Formula	Space group	System	Functional	Remark	Result
amorphous Ge42As7Te37Se14	-	-	ML-r2SCAN+rVV10	a learned potential made the glass	mass density 5.21 g/cm3
MgOF	C2/m	(100) surface, from the bulk band edges	ML-r2SCAN+U	-	E_vac − E_VBM 6.54 eV
a-SiO₂/zirconium oxide/a-HfO₂ heterostructure	-	-	ML-r2SCAN meta-GGA	a learned potential made the glass; this method failed a lab check; the HfO2 is largely crystalline	threshold voltage shift -0.091 V
VTaGe	P4/nmm	v_Ta⁰ center, Ta-rich growth conditions	ML-r2SCAN meta-GGA	-	energy of formation 2.52 eV
Ba₃MgZn₄Cd₄O₁₂	P-1	-	ML-r2SCAN meta-GGA	-	r2SCAN electronic dielectric constant 4.34
Zn₀.₆₉In₀.₁₆Si₀.₀₈Sn₀.₀₇O₁.₂₃ glass	-	-	ML-r2SCAN meta-GGA	a learned potential made the glass	DC dielectric constant 12.9
Mn2BiTe	Pnma	(101) surface	ML-r2SCAN meta-GGA	-	surface energy per unit area 0.36 J/m^2
Dy₂Ru₃Si₅	C2/c	(001) slab	ML-r2SCAN meta-GGA	-	hydrogen adsorption energy calculated with the r²SCAN functional -0.62 eV
MoIr₇	Fm-3m	(110) slab	an ML model of the study of adsorption in HSE06 (starting from r2SCAN's structures)	-	O adsorption energy (HSE06) -0.14 eV
Ho₆Sb₄OsO₂₂	P2₁/m	-	ML-HSE06 hybrid DFT	-	ε_inf 4.21
amorphous Sc51Ti33Si16 oxide	-	-	ML-HSE06 hybrid DFT	a learned potential made the glass	predicted gap with tail states 4.45 eV
Zr₄C₃Pd	R-3m	-	ML-r2SCAN meta-GGA	-	ρ(300 K) 46.1 micro-ohm cm